Surrogate-model predictions

{"compound": "Cu3Au(111) on ZnO(11−20) (wurtzite structure)", "method": "estimated r²SCAN+rVV10", "remark": "this method failed a lab check: a work of adhesion's change between two substrates", "work of interfacial separation per unit area [J m⁻²]": 1.33}
{"compound": "Pm-3m MgAg(110) on P63/mmc PtSn(10-10)", "method": "estimated r²SCAN+rVV10", "interface separation energy [J m⁻²]": 1.75}
{"compound": "hexagonal YGa2(10-11) on a PuBr3-type DyCl3(021) substrate", "method": "estimated r²SCAN+rVV10", "remark": "this method failed a lab check: work of separation", "interface separation energy [J m⁻²]": 0.6}
{"compound": "TaB(111) (CrB structure)/Pb(111) interface", "method": "estimated r²SCAN+rVV10", "remark": "this method has passed no lab check, and failed one on pairs that react", "work of interfacial separation per unit area [J m⁻²]": 1.92}